Estimated by a model fitted to DFT

When a film of orthorhombic LaLuO₃ (100) on cubic BaSnO₃ (110) is calculated with estimated r2SCAN+rVV10, the work of separation is 2.98 J/m². We ran estimated r2SCAN+rVV10 on a film of orthorhombic RuB₂ (100) on cubic ScNi₂ (111) and found that its work of separation is 4.46 J/m². We ran estimated r2SCAN+rVV10 on Fd-3m HfW2(111) on I4/mmm BaO2(001) (remark: this method failed a lab check: work of separation) and found that its work of separation is 5.32 J/m². When the Pb (001)/ZrSi₂ (001) (C49 type) interface is calculated with estimated r2SCAN+rVV10 (remark: this method has passed no lab check, and failed one on pairs that react), the work of separation is 1.17 J/m². We ran estimated r2SCAN+rVV10 on Pbcn Mo2C(010) on Pm-3n Nb3Pt(110) and found that its work of separation is 5.23 J/m². We ran estimated r2SCAN+rVV10 on a film of tetragonal Sn (101) on cubic LaH₂ (111) and found that its work of separation is 1.45 J/m². We ran estimated r2SCAN+rVV10 on a film of hexagonal Tb (101̄0) on hexagonal BaAg₅ (101̄0) and found that its work of separation is 2.28 J/m². We ran estimated r2SCAN+rVV10 on a film of cubic Ir₃Ge₇ (110) on rhombohedral NaInSe₂ (101̄4) (remark: this method failed a lab check: work of separation) and found that its work of separation is 0.95 J/m².